Predictions of a model fitted to DFT for materials that may not exist (not first-principles results):

CuAgAu(010) slab [P2₁/m] by an ML model of the study of adsorption in HSE06 (starting from r2SCAN's structures) -> adsorption energy of OH by HSE06 0.79 eV